{"compound": "Ga₉Si₅", "space_group": "No. 176", "system": "neutral Ga vacancy, under gallium-rich conditions", "method": "ML-r2SCAN meta-GGA", "energy of formation [eV]": 0.18}
{"compound": "HoCuTeS", "space_group": "No. 156", "system": "neutral S vacancy, under sulfur-rich conditions", "method": "ML-r2SCAN+rVV10", "energy of formation [eV]": 4.06}
{"compound": "WMo₂O₈", "space_group": "No. 2", "system": "neutral W vacancy, under tungsten-rich conditions", "method": "ML-r2SCAN meta-GGA", "energy of formation [eV]": 6.38}
{"compound": "Tl₂Ag₂ZrS₄", "space_group": "No. 12", "system": "neutral Tl vacancy, under thallium-rich conditions", "method": "ML-r2SCAN meta-GGA", "energy of formation [eV]": 1.21}